compound  symmetry  case  theory  remark  ε(0/1+) − E$_{v}$ [eV]
RaC$_{2}$O$_{2}$N$_{2}$  R3c  O vacancy defect (VO)  ML-HSE06  further charges may be stable  2.05
Ba2ScTaO6  Fm-3m  Zr on Sc's site  ML-r2SCAN with HSE06 band edges  further charges may be stable  4.59
Zn2InPN4  Pmn21  N vacancy  ML-DD-RSH-CAM  further charges may be stable  2.72
Ag$_{2}$MgGeTe$_{4}$  I$\bar{4}$2m  vanadium at the Mg position  ML-HSE06  further charges may be stable  0.19
CdAl$_{4}$Sb$_{4}$S  R3m  Al-on-Cd antisite (AlCd)  ML-r2SCAN+rVV10 with HSE06 band edges  further charges may be stable  1.29
Ag3PSe4  Pmn21  F on Se's site  ML-HSE06  further charges may be stable  1.11
RaSc$_{2}$PtO$_{6}$  R3  C at the O position (CO)  ML-HSE06  further charges may be stable  1.50
LaRhSe$_{3}$  Pnma  Se vacancy defect (VSe)  ML-DD-RSH-CAM  further charges may be stable  0.35
BaSnAs$_{2}$  I$\bar{4}$2d  Ba vacancy defect (VBa)  ML-HSE06  further charges may be stable  0.01
RbSbIF$_{3}$  P$\bar{1}$  F vacancy defect (VF)  ML-r2SCAN with HSE06 band edges  further charges may be stable  1.96
TlCu$_{3}$S$_{2}$  P2$_{1}$/c  Sr at the Cu position (SrCu)  ML-HSE06  further charges may be stable  1.18
ordered Ba$_{0.5}$Sr$_{0.5}$O  Pnma  F at the O position (FO)  ML-HSE06  further charges may be stable  4.07